| compound | space group | functional | static dielectric constant ε0 |
|---|---|---|---|
| Ba3InRhO6 | R-3c, rhombohedral | ML-r²SCAN | 14.0 |
| Cd6InGaCu2S10 | P-42m, tetragonal | ML-r²SCAN | 10.0 |
| Na2CdZnF6 | P21/c, monoclinic | ML-r²SCAN and HSE06 | 8.3 |
| ScAsO3 | P21, monoclinic | ML-r²SCAN+D4 | 10.1 |
| Sm2O2Te | I4/mmm, tetragonal | ML-r²SCAN and PBEsol | 22.7 |
| Cs2NaYI6 | P21/c, monoclinic | ML-r²SCAN and r²SCAN+rVV10 | 7.2 |
| KNp4O12 | P21/m, monoclinic | ML-r²SCAN+U and HSE06 | 13.9 |
| ThP2O7 | P21, monoclinic | ML-r²SCAN | 7.2 |
| CaBi2TiO6 | Aea2, orthorhombic | ML-r²SCAN | 42.4 |
| NaFePO4 | Pna21, orthorhombic | ML-r²SCAN+U | 6.8 |
| BaUNbVO8 | P-1, triclinic | ML-HSE06 | 20.7 |
| CaAl2(PO4)2F2 | P212121 | ML-r²SCAN | 7.6 |
| Zn2At3Cl | Ibam, orthorhombic | ML-r²SCAN and r²SCAN+rVV10 | 7.0 |
| Ba2SnB3Pb2O10 | P-1, triclinic | ML-r²SCAN | 14.2 |
| SrHo2ZnO5 | Pnma, orthorhombic | ML-r²SCAN | 18.2 |
| LiMnP3O9 | P212121 | ML-r²SCAN+U, with HSE06's ε∞ | 6.24 |